Surrogate-model predictions

ML-predicted HSE06 gives substitutional Ti on the Si sublattice next to interstitial C in diamond cubic Si (space group Fd-3m) (remark: shallow levels aren't counted) a depth of the 0/-1 level below the CBM of 0.13 eV.